{"compound": "GaN covered by a-B₀.₉Ti₀.₁O₁.₁₃N₀.₂₈", "method": "ML-r²SCAN with hybrid band edges", "remark": "a learned potential made the glass; this method failed a lab check", "electron barrier [eV]": 2.9}
{"compound": "GaN covered by a-Ti₀.₆Ga₀.₄O₁.₁N₀.₄₇", "method": "ML-r²SCAN with hybrid band edges", "remark": "a learned potential made the glass; this method failed a lab check", "electron barrier [eV]": 0.5}
{"compound": "amorphous Si0.7Mg0.3O1.03N0.44 on monolayer MoSe2", "method": "ML-r²SCAN with hybrid band edges", "remark": "a learned potential made the glass; this method failed a lab check", "electron barrier [eV]": 2.2}
{"compound": "amorphous Ge2Sm2O7 on monolayer WS2", "method": "ML-r²SCAN with hybrid band edges", "remark": "a learned potential made the glass; this method failed a lab check; 4f levels left out", "electron barrier [eV]": 1.6}
{"compound": "GaSb covered by a-Si₀.₆Hf₀.₄O₂", "method": "ML-r²SCAN with hybrid band edges", "remark": "a learned potential made the glass; this method failed a lab check", "electron barrier [eV]": 3.3}
{"compound": "ML MoSe₂ covered by a-Si₀.₉Sc₀.₁O₁.₉₅", "method": "ML-r²SCAN with hybrid band edges", "remark": "a learned potential made the glass; this method failed a lab check", "electron barrier [eV]": 2.6}
{"compound": "ML WSe₂ covered by a-Pr₂O₃", "method": "ML-r²SCAN with hybrid band edges", "remark": "a learned potential made the glass; this method failed a lab check; 4f levels left out", "electron barrier [eV]": 2.8}
{"compound": "Ge covered by a-Ti₀.₆Ho₀.₄O₁.₃₁N₀.₃₃", "method": "ML-r²SCAN with hybrid band edges", "remark": "a learned potential made the glass; this method failed a lab check; 4f levels left out", "electron barrier [eV]": 1.4}